Neural-network predictions for materials that may not exist:

Calculations on the Sr2Te(01-18) surface (space group R-3m) with ML-DFT-PBEsol yield a γ_surf of 0.35 J/m².
Calculations on Y6InSe5 (space group C2/m) with ML-r2SCAN+rVV10 yield a modulus of rigidity (G) of 43.8 GPa.
With ML-HSE06+SOC, we obtain for the interface of ZnxMg1−xS (x = 0.3125) with ZnSe1−xTex (x = 0.25), (110) orientation, at the in-plane lattice constant of Zn0.8125Cd0.1875S (remark: this method failed a lab check) a valence band step from ZnSe0.75Te0.25 to Zn0.3125Mg0.6875S of -1.91 eV.
With ML-DFT-r2SCAN, we obtain for Ni5Pt3 (space group P2/m) a formation energy from the elements of -0.07 eV per atom.
With ML-r2SCAN+rVV10, we obtain for amorphous Ge14Se76Te10 (remark: a learned potential made the glass) a mass density (ρ) of 4.39 g/cc.
With ML-r2SCAN+rVV10, we obtain for GaAgP2S6 (2L) (remark: this method failed a lab check) a work of separation W_sep of 0.262 J/m².
With ML-r2SCAN+rVV10 with HSE06 band edges, we obtain for Pd(100)/SnS2 monolayer (remark: this method failed a lab check) an n-type barrier height of 0.39 eV.
With ML-r2SCAN+U and HSE06, we obtain for CuNiSnF6 (space group P312) a static dielectric constant of 16.7.
Calculations on CaSn(AsO4)2 (space group C2/c) with ML-DFT-HSE06 yield a predicted band gap of 4.55 eV.
With ML-r2SCAN+rVV10 with HSE06 band edges, we obtain for the AlB2(10-11) (P6/mmm)/SrTiO3(100) (Pm-3m) interface, lattice match 2 (remark: this method failed a lab check) an n-type barrier height of 0.24 eV.
Calculations on a (10-10) slab of TiAl3 (titanium trialuminide) (space group Pm-3m) with an ML model of the study of adsorption in HSE06 (starting from r2SCAN's structures) yield an adsorption energy E_ads of Cl at the HSE06 level of -1.58 eV.
Calculations on CeO2(111) (Fm-3m) on top of ScAlN2(010) (Pmc21) [wurtzite (10-10)], lattice match 2 with ML-r2SCAN+rVV10 with HSE06 band edges yield a valence band step from ScAlN2 to CeO2 of -1.68 eV.
Calculations on amorphous Si70Y23Fe7 oxide with ML-r2SCAN+rVV10 (remark: a learned potential made the glass) yield an E-modulus of 74 GPa.
Calculations on a Mg-for-Y substitution in YN (yttrium nitride) (space group Fm-3m) with ML-DD-RSH-CAM (remark: further charges may be stable) yield a (0/1-) level relative to the valence band maximum of 0.00 eV.
Calculations on the (110) surface of Cs2CdGe4 (space group Cmcm) with ML-DFT-r2SCAN yield a γ_surf of 0.23 J/m².
With ML-r2SCAN+U, we obtain for Ba4Bi3FeO12 (space group Im-3m) a plasma energy of 2.38 eV.